According to ML-r2SCAN+rVV10 with HSE06 band edges, the lithium interstitial in Ba2MgBiSb in Cmc2_1 (in the growth that favours it most) (remark: further charges may be stable) has a formation energy with Fermi level in mid gap of 0.11 eV. According to ML-r2SCAN+rVV10 with HSE06 band edges, an oxygen-site vacancy in MgCdHg4O6 in C222 (in the growth that favours it most) (remark: further charges may be stable) has a formation energy with Fermi level in mid gap of 0.74 eV. At the ML model of the study of a defect (r2SCAN, against HSE06's band edges) level, a mercury-site vacancy in Mg5HgS6 in C2/m (remark: further charges may be stable) shows a defect's formation energy in mid-gap, under the growth that favours it of 0.52 eV. According to ML-r2SCAN with HSE06 band edges, a nitrogen-on-sulfur substitution in Ag2InGaS4 in I-4 (in the growth that favours it most) (remark: further charges may be stable) has a formation energy with Fermi level in mid gap of 3.12 eV. At the ML-r2SCAN with HSE06 band edges level, a phosphorus-site vacancy in MgAl4SiP6 in P2_1 (in the growth that favours it most) (remark: further charges may be stable) shows a formation energy with Fermi level in mid gap of 2.67 eV. According to ML-r2SCAN with HSE06 band edges, a bromine-on-selenium substitution in Ba2B4Se13 in P2_1/c (in the growth that favours it most) (remark: further charges may be stable) has a formation energy with Fermi level in mid gap of 1.18 eV. According to ML-r2SCAN+rVV10 with HSE06 band edges, a barium-site vacancy in Ba2SnTe3 in C2/c (in the growth that favours it most) (remark: further charges may be stable) has a formation energy with Fermi level in mid gap of 0.45 eV. According to ML-r2SCAN with HSE06 band edges, Cd vacancy in KCdInSe3 in Cc (in the growth that favours it most) (remark: further charges may be stable) has a formation energy with Fermi level in mid gap of 1.31 eV. According to ML-r2SCAN+rVV10 with HSE06 band edges, zinc on the copper site in AgCuZnSiTe4 in I-4 (in the growth that favours it most) (remark: further charges may be stable) has a formation energy with Fermi level in mid gap of 0.62 eV. At the ML-r2SCAN+rVV10 with HSE06 band edges level, Ga on Sn's site in Ag2BeSnSe4 in I-42m (in the growth that favours it most) (remark: further charges may be stable) shows a formation energy with Fermi level in mid gap of 0.26 eV. At the ML-r2SCAN with HSE06 band edges level, Cl on O's site in Ca2V2O7 in C2/m (in the growth that favours it most) (remark: further charges may be stable) shows a formation energy with Fermi level in mid gap of 0.74 eV. At the ML-r2SCAN with HSE06 band edges level, a magnesium self-interstitial in Mg2V2O7 in P3m1 (in the growth that favours it most) (remark: further charges may be stable) shows a formation energy with Fermi level in mid gap of 0.11 eV. According to ML-r2SCAN+rVV10 with HSE06 band edges, a cobalt-on-selenium substitution in Sc2SeS2 in R3m (in the growth that favours it most) (remark: further charges may be stable) has a formation energy with Fermi level in mid gap of 2.31 eV. According to ML-r2SCAN with HSE06 band edges, a chlorine-on-oxygen substitution in SrWO4 in C222_1 (in the growth that favours it most) (remark: further charges may be stable) has a formation energy with Fermi level in mid gap of 0.91 eV. At the ML model of the study of a defect (r2SCAN+rVV10, against HSE06's band edges) level, a manganese-on-antimony substitution in BiSb7Te12 in C2/m (remark: further charges may be stable) shows a defect's formation energy in mid-gap, under the growth that favours it of -0.16 eV. At the ML model of the study of a defect (r2SCAN, against HSE06's band edges) level, the hydrogen interstitial in Ca3SiO5 in P6_3mc (remark: further charges may be stable) shows a defect's formation energy in mid-gap, under the growth that favours it of 0.83 eV. According to ML-r2SCAN+rVV10 with HSE06 band edges, selenium on the germanium site in TlGeSe3 in P2_1/c (in the growth that favours it most) (remark: further charges may be stable) has a formation energy with Fermi level in mid gap of 1.14 eV. At the ML-r2SCAN with HSE06 band edges level, lithium on the barium site in Li4BaAs2 in R-3m (in the growth that favours it most) (remark: further charges may be stable) shows a formation energy with Fermi level in mid gap of 0.76 eV. At the ML-r2SCAN with HSE06 band edges level, a nickel-on-niobium substitution in Ca4Nb2O9 in P2_1/c (in the growth that favours it most) (remark: further charges may be stable) shows a formation energy with Fermi level in mid gap of 0.57 eV. At the ML-r2SCAN with HSE06 band edges level, a tin-on-silicon substitution in MgSiAs2 in I-42d (in the growth that favours it most) (remark: further charges may be stable) shows a formation energy with Fermi level in mid gap of 0.21 eV. According to ML-r2SCAN with HSE06 band edges, a fluorine-on-oxygen substitution in SrY2O4 in Pnma (in the growth that favours it most) (remark: further charges may be stable) has a formation energy with Fermi level in mid gap of -1.03 eV. At the ML-r2SCAN with HSE06 band edges level, a tellurium-site vacancy in Ba4MgTeO8 in Cmmm (in the growth that favours it most) (remark: further charges may be stable) shows a formation energy with Fermi level in mid gap of 5.24 eV. At the ML-r2SCAN+rVV10 with HSE06 band edges level, a strontium-on-scandium substitution in ScOCl in Pmmn (in the growth that favours it most) (remark: further charges may be stable) shows a formation energy with Fermi level in mid gap of 1.20 eV. According to ML-r2SCAN with HSE06 band edges, a lanthanum-on-strontium substitution in Sr7Zr(BO3)6 in R-3 (in the growth that favours it most) (remark: further charges may be stable) has a formation energy with Fermi level in mid gap of -0.72 eV. According to an ML model of the study of a defect (r2SCAN, against HSE06's band edges), an indium-on-hafnium substitution in CeHf3O8 in P1 (remark: further charges may be stable) has a defect's formation energy in mid-gap, under the growth that favours it of 1.12 eV. At the ML model of the study of a defect (r2SCAN, against HSE06's band edges) level, the hydrogen interstitial in Ga4SnO8 in C2/m (remark: further charges may be stable) shows a defect's formation energy in mid-gap, under the growth that favours it of -0.32 eV. At the ML-r2SCAN with HSE06 band edges level, a zinc-on-arsenic substitution in CdSiAsP in Cc (in the growth that favours it most) (remark: further charges may be stable) shows a formation energy with Fermi level in mid gap of 2.08 eV. According to ML-r2SCAN with HSE06 band edges, an aluminum self-interstitial in Al2S3 in Cc (in the growth that favours it most) (remark: further charges may be stable) has a formation energy with Fermi level in mid gap of 2.23 eV. At the ML-r2SCAN with HSE06 band edges level, Ga on Mg's site in Mg3Ga6As8 in P3m1 (in the growth that favours it most) (remark: further charges may be stable) shows a formation energy with Fermi level in mid gap of 0.05 eV. At the ML-r2SCAN with HSE06 band edges level, the hydrogen interstitial in Rb4CaU3O12 in Im-3m (in the growth that favours it most) (remark: further charges may be stable) shows a formation energy with Fermi level in mid gap of 0.25 eV. According to ML-r2SCAN with HSE06 band edges, an oxygen-on-arsenic substitution in ZnSiAsP in Cc (in the growth that favours it most) (remark: further charges may be stable) has a formation energy with Fermi level in mid gap of 2.31 eV. According to ML-r2SCAN with HSE06 band edges, copper on the niobium site in Cu3NbSe2O2 in Cmm2 (in the growth that favours it most) (remark: further charges may be stable) has a formation energy with Fermi level in mid gap of 1.28 eV.